Machine-learning estimates, not calculations

- monoclinic HfO2, interstitial H next to an extra, interstitial Li atom: ML-predicted HSE06 binding energy (positive if they attract) (between neutral defects) 3.36 eV